## amorphous Si81Al14Y5 oxide
ML-r2SCAN results
remark: a learned potential made the glass
formation energy per atom: -3.0 eV/atom

## Ge–Sb–S glass (16 at.% Ge, 15 at.% Sb and 69 at.% S)
ML-r2SCAN+D3 results
remark: a learned potential made the glass
formation energy per atom: -0.2 eV/atom

## Al–Ge–Se–S glass (8 at.% Al, 45 at.% Ge, 23 at.% Se and 24 at.% S)
ML-r2SCAN+D3 results
remark: a learned potential made the glass
formation energy per atom: -0.3 eV/atom

## Ga-Al-Y-O-N glass (cation ratio Ga:Al:Y = 78:12:10, N/(N+O) = 0.36)
ML-r2SCAN results
remark: a learned potential made the glass
formation energy per atom: -1.9 eV/atom

## amorphous Ge27Si11Te46Se16
ML-r2SCAN+D3 results
remark: a learned potential made the glass
formation energy per atom: 0.0 eV/atom

## amorphous Sb44Ge14Se42
ML-r2SCAN+D3 results
remark: a learned potential made the glass
formation energy per atom: -0.1 eV/atom

## Si-Ta-O-N glass (cation ratio Si:Ta = 74:26, N/(N+O) = 0.05)
ML-r2SCAN results
remark: a learned potential made the glass
formation energy per atom: -2.8 eV/atom

## amorphous Al53Si44La3 oxide
ML-r2SCAN results
remark: a learned potential made the glass
formation energy per atom: -3.0 eV/atom

## Ag–Sb–Se glass (11 at.% Ag, 9 at.% Sb and 80 at.% Se)
ML-r2SCAN+D3 results
remark: a learned potential made the glass
formation energy per atom: -0.1 eV/atom

## Al–Ge–Se glass (8 at.% Al, 21 at.% Ge and 71 at.% Se)
ML-r2SCAN+D3 results
remark: a learned potential made the glass
formation energy per atom: -0.2 eV/atom

## amorphous Si82Ta18 oxynitride with 39% N
ML-r2SCAN results
remark: a learned potential made the glass
formation energy per atom: -2.1 eV/atom

## Mg0.46Si0.36Al0.18Ox glass
ML-r2SCAN results
remark: a learned potential made the glass
formation energy per atom: -3.0 eV/atom